Within an ML model of a dielectric-dependent hybrid with spin–orbit coupling, the KTaO3/PbGe0.5Ti0.5O3 heterojunction on a (001) BiScO3 substrate (remark: this method failed a lab check) is found to have a conduction band discontinuity ΔEc (positive if higher in PbTi0.5Ge0.5O3) of 0.3 eV.
Within an ML model of a dielectric-dependent hybrid with spin–orbit coupling, LaInO3/Sr0.5Pb0.5HfO3 on La0.5Bi0.5Ga0.25Sc0.75O3(001) (remark: this method failed a lab check) is found to have a conduction band discontinuity ΔEc (positive if higher in Sr0.5Pb0.5HfO3) of -0.4 eV.
Within an ML model of a dielectric-dependent hybrid with spin–orbit coupling, the BiLu0.25In0.75O3/KNb0.5Ta0.5O3 heterojunction on a (001) Ba0.5Sr0.5TiO3 substrate (remark: this method failed a lab check) is found to have a conduction band discontinuity ΔEc (positive if higher in KTa0.5Nb0.5O3) of -1.3 eV.
Within an ML model of a dielectric-dependent hybrid with spin–orbit coupling, the SrTi0.75Hf0.25O3/SrHfO3 heterojunction on a (001) SrTiO3 substrate (remark: this method failed a lab check) is found to have a conduction band discontinuity ΔEc (positive if higher in SrHfO3) of 2.2 eV.
Within an ML model of a dielectric-dependent hybrid with spin–orbit coupling, the β-In0.25Al0.75GaO3/β-In0.5Al1.5O3 heterojunction on a (−201) β-Ga2O3 substrate (remark: this method failed a lab check) is found to have a conduction band discontinuity ΔEc (positive if higher in β-Al1.5In0.5O3) of 0.5 eV.
the PbSnO3/KTaO3 heterojunction on a (001) YLuO3 substrate was studied in an ML model of a dielectric-dependent hybrid with spin–orbit coupling (remark: this method failed a lab check), where its conduction band discontinuity ΔEc (positive if higher in KTaO3) equals 0.1 eV.
the AgTaO3/PbTi0.5Sn0.5O3 heterojunction on a (001) Ba0.5Pb0.5TiO3 substrate was studied in an ML model of a dielectric-dependent hybrid with spin–orbit coupling (remark: this method failed a lab check), where its conduction band discontinuity ΔEc (positive if higher in PbSn0.5Ti0.5O3) equals 0.2 eV.
the BaTiO3/Pb0.5Ba0.5SnO3 heterojunction on a (001) SrSnO3 substrate was studied in an ML model of a dielectric-dependent hybrid with spin–orbit coupling (remark: this method failed a lab check), where its conduction band discontinuity ΔEc (positive if higher in Ba0.5Pb0.5SnO3) equals -0.3 eV.
the β-Ga2O3/β-Ga0.5Al1.5O3 heterojunction on a (001) β-Al0.5In0.5GaO3 substrate was studied in an ML model of a dielectric-dependent hybrid with spin–orbit coupling (remark: this method failed a lab check), where its conduction band discontinuity ΔEc (positive if higher in β-Al1.5Ga0.5O3) equals 1.2 eV.
Within an ML model of a dielectric-dependent hybrid with spin–orbit coupling, the Sr0.5Ba0.5ZrO3/K0.5Ag0.5Ta0.5Nb0.5O3 heterojunction on a (001) NaNbO3 substrate (remark: this method failed a lab check) is found to have a conduction band discontinuity ΔEc (positive if higher in K0.5Ag0.5Ta0.5Nb0.5O3) of -1.9 eV.
the SrSnO3/AgNb0.5Ta0.5O3 heterojunction on a (001) Ba0.5Ca0.5ZrO3 substrate was studied in an ML model of a dielectric-dependent hybrid with spin–orbit coupling (remark: this method failed a lab check), where its conduction band discontinuity ΔEc (positive if higher in AgTa0.5Nb0.5O3) equals -0.3 eV.
the β-In0.5Al1.5O3/β-Ga0.75Al1.25O3 heterojunction on a (010) β-Al0.75In0.5Ga0.75O3 substrate was studied in an ML model of a dielectric-dependent hybrid with spin–orbit coupling (remark: this method failed a lab check), where its conduction band discontinuity ΔEc (positive if higher in β-Al1.25Ga0.75O3) equals 0.4 eV.
Within an ML model of a dielectric-dependent hybrid with spin–orbit coupling, β-Al1.5In0.5O3/β-Al1.25Ga0.75O3 on β-Ga2O3(010) (remark: this method failed a lab check) is found to have a conduction band discontinuity ΔEc (positive if higher in β-Al1.25Ga0.75O3) of 0.5 eV.
Within an ML model of a dielectric-dependent hybrid with spin–orbit coupling, the CaHfO3/LaIn0.25Ga0.75O3 heterojunction on a (001) PbTiO3 substrate (remark: this method failed a lab check) is found to have a conduction band discontinuity ΔEc (positive if higher in LaGa0.75In0.25O3) of -0.8 eV.
Within an ML model of a dielectric-dependent hybrid with spin–orbit coupling, the Sr0.5Ba0.5TiO3/BiGaO3 heterojunction on a (001) BaSn0.5Ge0.5O3 substrate (remark: this method failed a lab check) is found to have a conduction band discontinuity ΔEc (positive if higher in BiGaO3) of 0.5 eV.
the β-In0.5Al1.5O3/β-In0.25Al0.75GaO3 heterojunction on a (−201) β-Al1.5Ga0.5O3 substrate was studied in an ML model of a dielectric-dependent hybrid with spin–orbit coupling (remark: this method failed a lab check), where its conduction band discontinuity ΔEc (positive if higher in β-Al0.75In0.25GaO3) equals -0.4 eV.
the Sr0.5Ba0.5TiO3/SrSnO3 heterojunction on a (001) PbSn0.5Ti0.5O3 substrate was studied in an ML model of a dielectric-dependent hybrid with spin–orbit coupling (remark: this method failed a lab check), where its conduction band discontinuity ΔEc (positive if higher in SrSnO3) equals 0.2 eV.
Ba0.5Sr0.5HfO3/Ba0.5Pb0.5HfO3 on AlScSe3(001) was studied in an ML model of a dielectric-dependent hybrid with spin–orbit coupling (remark: this method failed a lab check), where its conduction band discontinuity ΔEc (positive if higher in Ba0.5Pb0.5HfO3) equals -1.0 eV.
Within an ML model of a dielectric-dependent hybrid with spin–orbit coupling, the SrTi0.5Sn0.5O3/Ba0.5Ca0.5Zr0.75Ge0.25O3 heterojunction on a (001) La0.5Y0.5ScO3 substrate (remark: this method failed a lab check) is found to have a conduction band discontinuity ΔEc (positive if higher in Ba0.5Ca0.5Zr0.75Ge0.25O3) of 0.6 eV.
the NaSb0.5Ta0.5O3/SrTiO3 heterojunction on a (001) KTaO3 substrate was studied in an ML model of a dielectric-dependent hybrid with spin–orbit coupling (remark: this method failed a lab check), where its conduction band discontinuity ΔEc (positive if higher in SrTiO3) equals -0.7 eV.
Within an ML model of a dielectric-dependent hybrid with spin–orbit coupling, NaSbO3/LaScO3 on NdGaO3(001) (remark: this method failed a lab check) is found to have a conduction band discontinuity ΔEc (positive if higher in LaScO3) of 3.5 eV.
SrSnO3/YAlO3 on CaSnO3(001) was studied in an ML model of a dielectric-dependent hybrid with spin–orbit coupling (remark: this method failed a lab check), where its conduction band discontinuity ΔEc (positive if higher in YAlO3) equals 2.9 eV.
Sr0.5Pb0.5TiO3/KTa0.5Nb0.5O3 on K0.5Ag0.5NbO3(001) was studied in an ML model of a dielectric-dependent hybrid with spin–orbit coupling (remark: this method failed a lab check), where its conduction band discontinuity ΔEc (positive if higher in KTa0.5Nb0.5O3) equals -0.3 eV.
the Ba0.5Ca0.5Hf0.25Ti0.75O3/Pb0.5Sr0.5TiO3 heterojunction on a (001) SrTiO3 substrate was studied in an ML model of a dielectric-dependent hybrid with spin–orbit coupling (remark: this method failed a lab check), where its conduction band discontinuity ΔEc (positive if higher in Sr0.5Pb0.5TiO3) equals 0.1 eV.